Machine-learning estimates, not calculations

Zr_Zn–V_Zn pair in the 0 charge state in ZnTe (zinc-blende) was studied in ML-predicted r2SCAN, where its kinetic barrier to long-range diffusion equals 1.47 eV.
Ta on the Si sublattice paired with the Te_Si substitutional defect at nearest-neighbour distance in diamond cubic Si was studied in ML-estimated HSE06, where its pair binding energy at total charge 0 equals 1.01 eV.